# A fitted model's guesses for known or invented materials

Calculations on La6C2SI2Br2Cl in Cmm2, No. 35 with ML-HSE06 yield an estimated Eg of 0.00 eV.
With ML-HSE06, we obtain for ScPdZnF7 in P2_1/c, No. 14 an estimated Eg of 4.00 eV.